Rough figures, taken from calculations and perturbed at random.

At the approximate r2SCAN+rVV10 with HSE06 band edges level, the conduction band offset (top layer relative to the bottom layer) for a LaOCl/MgCl2 heterobilayer is about -0.72 eV.
Evaluating the φBn for YB12(110) [Fm-3m]/La2Hf2O7(110) [Fd-3m] (remark: this method failed a lab check: a barrier's change between two metals on one substrate) with approximate r2SCAN+rVV10 with HSE06 band edges gives about 1.79 eV.
For the conduction band offset (second layer relative to the first layer) of the In0.4375Al0.5625As/In0.75Al0.25As0.125P0.875 heterojunction, coherently strained to (110)-oriented InP, approximate HSE06 + SOC yields about 0.02 eV.
For Dy2O3(110) [Ia-3]/Si(110) [Fd-3m] (remark: 4f levels left out), the valence band offset (film relative to the substrate) at the approximate r2SCAN+rVV10 with HSE06 band edges level of theory is about -3.78 eV.
Within the approximate r²SCAN approximation, the E_seg at the most stable site for Ba-doped Ir at 750 K takes the value -3.6 eV.
The approximate HSE06 number for the migration energy (Em) for three-dimensional transport of Ca-vacancy-assisted migration of Ca-site Cu in fluorite-type calcium fluoride (Fm-3m, no. 225, charge state -2, unpaired electrons: 1) is 1.5 eV.
Applied to the point defect V_O in beta-gallium oxide (C2/m, no. 12), approximate PBE0 gives the metastable (+2/+1) defect level above the top of the valence band as about 3.6 eV.
For a system consisting of F as an interstitial at the interface of In0.5Al0.5P on In0.5Ga0.5P(001) (1.55×10¹⁴ per cm²), the approximate HSE06 E(solute at interface) − E(solute in bulk In0.5Al0.5P) is about -0.10 eV.
The table lists the approximate HSE06 (−1/−2) defect level above the top of the valence band for Au_Si-B_Si in diamond cubic silicon (Fd-3m, no. 227) as about 1.4 eV.
For the AlAs0.875P0.125/GaAs heterojunction, coherently strained to (001)-oriented Al0.375Ga0.625As, the approximate HSE06 + SOC conduction band offset (second layer relative to the first layer) is about 0.09 eV.
For the solute-vacancy binding energy (positive = attractive) of Ag-vacancy-assisted migration of Ag-site Ta in fcc silver (Fm-3m, no. 225) (remark: The lowest form has the vacancy as far from the guest as the definition allows, so they may repel, and be kept together only by the definition), approximate r²SCAN yields 0.0 eV.
For reference, the approximate HSE06 highest transition state energy for dopant hopping for Se migration by the vacancy mechanism in ZnTe (F-43m, zinc-blende, on Te's site, paired with a vacancy of Te, charge +2) is about 1.66 eV.
System: In0.6875Al0.3125P/Al0.4375Ga0.5625As on GaP0.5625Sb0.4375(001); functional: approximate HSE06 + SOC; conduction band offset (second layer relative to the first layer): -0.06 eV.
The approximate HSE06 functional places the metastable (−2/−3) defect level above the top of the valence band for C_O-F_O in polar orthorhombic hafnium oxide (Pca21, no. 29) at about 5.4 eV.
[approximate r2SCAN+rVV10 with HSE06 band edges] The conduction band offset (film relative to the substrate) for F-43m GaAs(110) on F-43m GaP(110) is about -1.02 eV.
